Estimates for ideal, clean interfaces

crystal, theory, work of separation [J/m²]
film of P-3m1 Zr5Te6 (10-10) on P6/mmm ZrB2 (0001), ML-r²SCAN+rVV10, 2.5
film of Pnnm PtGe2 (010) on Fm-3m Ir (100), ML-r²SCAN+rVV10, 3.8